Estimated by a model fitted to DFT

Compound; Functional; Work of separation [J/m²]
F-43m LuNiSb(110) on Fm-3m CaSe(100); ML-predicted r²SCAN+rVV10; 0.8